Formula  Symmetry  Case  Theory  E_vac − E_F [eV]
cubic Ti-Au-Pt compound TiAuPt  F-43m  (210) slab  ML-DFT-r2SCAN  4.42
orthorhombic Au-Ta-Hf compound Au4TaHf  Pnma  (210) slab  ML-DFT-r2SCAN  4.65
hexagonal Y-Pd-Al compound Y2Pd7Al12  P-6  (12-31) slab  ML-DFT-r2SCAN  4.21
tetragonal Sr-Au-Ga compound SrAu2Ga2  I4/mmm  (103) slab  ML-DFT-r2SCAN  3.64